{"compound": "BeLiNaF4", "space_group": "P3m1", "method": "ML-DFT-r2SCAN", "effective electron mass in the c direction [m₀]": 0.71}
{"compound": "W4Zn3MgF24", "space_group": "R-3", "method": "ML-r²SCAN+U", "effective electron mass in the c direction [m₀]": 23.4}
{"compound": "Cu2Dy3Ba3Ge2S14", "space_group": "P63", "method": "ML-DFT-r2SCAN", "effective electron mass in the c direction [m₀]": 2.9}
{"compound": "GeOF2", "space_group": "Pca21", "method": "ML-r²SCAN+rVV10", "effective electron mass in the c direction [m₀]": 0.62}
{"compound": "Ca2GaSbS5", "space_group": "P-1", "method": "ML-r²SCAN+rVV10", "effective electron mass in the c direction [m₀]": 0.69}
{"compound": "ordered Cd0.5Zn0.5S", "space_group": "I-42d", "method": "ML-r²SCAN+rVV10", "effective electron mass in the c direction [m₀]": 0.182}
{"compound": "IrGaMoO6", "space_group": "P42nm", "method": "ML-r²SCAN+U", "effective electron mass in the c direction [m₀]": 2.72}
{"compound": "YCaO2Cl", "space_group": "Cmcm", "method": "ML-r²SCAN+U", "effective electron mass in the c direction [m₀]": 0.60}
{"compound": "Sr6In(CN2)2N3", "space_group": "P21212", "method": "ML-DFT-r2SCAN", "effective electron mass in the c direction [m₀]": 1.03}
{"compound": "Ba4AsSbO", "space_group": "Cmcm", "method": "ML-r²SCAN+rVV10", "effective electron mass in the c direction [m₀]": 0.40}
{"compound": "LaAg3Se3", "space_group": "P21/c", "method": "ML-DFT-r2SCAN", "effective electron mass in the c direction [m₀]": 0.239}
{"compound": "MnBi2Se4", "space_group": "C2/m", "method": "ML-DFT-r2SCAN", "effective electron mass in the c direction [m₀]": 0.64}
{"compound": "GaScNiO4", "space_group": "P4122", "method": "ML-r²SCAN+U", "effective electron mass in the c direction [m₀]": 0.43}
{"compound": "MoCrO6", "space_group": "P63cm", "method": "ML-DFT-r2SCAN", "effective electron mass in the c direction [m₀]": 4.0}
{"compound": "IrMg3NaO6", "space_group": "R-3c", "method": "ML-DFT-r2SCAN", "effective electron mass in the c direction [m₀]": 8.5}
{"compound": "SnAlLiS4", "space_group": "I-4", "method": "ML-DFT-r2SCAN", "effective electron mass in the c direction [m₀]": 0.72}